Surrogate-model predictions for materials that may not exist

ML-r2SCAN+rVV10 predicts that a-Ge0.22As0.04Te0.49Se0.25 (remark: a learned potential made the glass) has a tensile modulus of 17.9 GPa.
ML-HSE06 gives a-As0.1Te0.14S0.76 (remark: a learned potential made the glass) a predicted band gap excluding tail states of 2.24 eV.
ML-r2SCAN+rVV10 with HSE06 band edges predicts that cubic AuZn(100) deposited on trigonal BaSb2O6(11-20) (remark: this method failed a lab check) has an electron barrier height of 0.97 eV.
ML-r2SCAN+rVV10 predicts that a stack of two VSiTe3 monolayers (remark: this method failed a lab check) has an ideal work of separation of 0.290 J m-2.
ML-r2SCAN+rVV10 gives CuZn(110) deposited on TiAl-terminated Ti3AlN(001) (remark: this method failed a lab check) a work of separation W_sep of 2.87 J m-2.
ML-r2SCAN with HSE06 band edges gives Si(111) contacted by Er5Si3 (remark: this method failed a lab check; 4f levels left out) an electron barrier height of 0.28 eV.
ML-r2SCAN gives Y2Pt5 [C2/c] an electrical resistivity at 300 K of 50 μΩ·cm.
ML-r2SCAN gives NaSc(CO3)2 [R-3] (at 300 K) a lattice thermal conductivity κ_pure of isotopically pure material of 3.5 W/(m·K).
ML-r2SCAN gives the (111) surface of Rb3TcO5 [Cmcm] an ionisation energy of 3.97 eV.
ML-r2SCAN predicts that the (111) surface of CoPt9Cu2 [P4/mmm] has a r2SCAN-calculated sulfur adsorption energy ΔE_S of -1.92 eV.
ML-r2SCAN+rVV10 predicts that Ge6As2P6Se3 [P31m] has a hole effective mass of 0.53 m0.
ML-r2SCAN with hybrid band edges gives the Hf0.9P0.1O2.05–Si interface (remark: a learned potential made the glass; this method failed a lab check) a conduction-band offset ΔE_c (barrier for electrons) of 1.71 eV.
ML-r2SCAN+rVV10 gives a stack of two CaBr2 monolayers (remark: this method failed a lab check) an ideal work of separation of 0.173 J m-2.
ML-r2SCAN+rVV10 predicts that ML PdSe2/1T-TaS2 has a work of adhesion W_adh for rigid separation of 0.29 J m-2.
ML-r2SCAN+rVV10 predicts that NbSc8TeSe7(130) [Cmmm] has a surface energy γ of 0.70 J m-2.
ML-HSE06 + SOC predicts that In0.375Ga0.625P0.5Sb0.5/ZnSe on GaAs(001) (remark: this method failed a lab check) has a conduction band lineup (ZnSe measured from In0.375Ga0.625P0.5Sb0.5) of -0.01 eV.